Estimated by a model fitted to DFT

Within surrogate r²SCAN+rVV10, Pm-3m LuMg(100) covered by Pm-3m Sc3InN(110) is found to have a W_sep of 2.16 J/m^2.
R-3m Sb(01-15) covered by Pm-3m TiRu(111) was studied in surrogate r²SCAN+rVV10, where its W_sep equals 3.67 J/m^2.
Within surrogate r²SCAN+rVV10, Pm-3m CsHgF3(100) covered by Pnma SrCO3(101) is found to have a W_sep of 0.72 J/m^2.
Fm-3m Pt(100) on Fm-3m YB12(111) was studied in surrogate r²SCAN+rVV10, where its W_sep equals 5.15 J/m^2.
Within surrogate r²SCAN+rVV10, Im-3m Mo(111) covered by Im-3m W(110) is found to have a W_sep of 4.93 J/m^2.
Pnma IrSi(011) on I4/m Nb5Te4(110) was studied in surrogate r²SCAN+rVV10, where its W_sep equals 1.39 J/m^2.
Fm-3m Ar(100) covered by I-42d CuInTe2(110) was studied in surrogate r²SCAN+rVV10, where its W_sep equals 0.11 J/m^2.
P-31m BaSb2O6(10-11) covered by Pnma CaTiO3(100) was studied in surrogate r²SCAN+rVV10, where its W_sep equals 0.94 J/m^2.
P4/mmm TaRu(101) covered by Fm-3m ThGe(100) was studied in surrogate r²SCAN+rVV10, where its W_sep equals 3.13 J/m^2.
I-4 Ni3P(110) covered by Pm-3n Cr3Si(110) was studied in surrogate r²SCAN+rVV10, where its W_sep equals 4.64 J/m^2.
Pnma PtGe(001) on Fd-3m Co3O4(100) was studied in surrogate r²SCAN+rVV10 (remark: this method failed a lab check: work of separation), where its W_sep equals 2.46 J/m^2.
a film of Pt3Sn(111) on TeO2(101) was studied in surrogate r²SCAN+rVV10 (remark: this method failed a lab check: a work of adhesion's change between two substrates), where its W_sep equals 0.83 J/m^2.